monoclinic Ca6Ge3Sb2Te4 [C2/m] by ML-r2SCAN+rVV10 → ρλ along the worst axis 539 ×10⁻¹⁶ Ω m²
trigonal Ni2Ga6EuLaGe2 [P3m1] by ML-DFT-r2SCAN → ρλ along the worst axis 43.9 ×10⁻¹⁶ Ω m²
Mo3C2 [R-3c] by ML-DFT-r2SCAN → ρλ along the worst axis 11.4 ×10⁻¹⁶ Ω m²
rhombohedral Fe9Zr2Y [R-3m] by ML-DFT-r2SCAN → ρλ along the worst axis 24.7 ×10⁻¹⁶ Ω m²